Machine-learning estimates, not calculations

surrogate r2SCAN+rVV10 gives Pmmn Cu3Ge(001) on Pnma Ni3B(010) a W_sep of 4.39 J m-2.